{"compound": "amorphous Zn63Co18B10P9", "method": "ML-r²SCAN", "remark": "a learned potential made the glass", "energy of formation from the elements [eV per atom]": 0.1}
{"compound": "amorphous Si36Te36Se28", "method": "ML-r2SCAN+rVV10", "remark": "a learned potential made the glass", "energy of formation from the elements [eV per atom]": -0.1}